Surrogate-model predictions

With ML-r2SCAN+rVV10, we obtain for CoB (001)/Li2ZrF6 (10-10) (remark: this method failed a lab check: work of separation) a work of separation of 0.61 J/m2.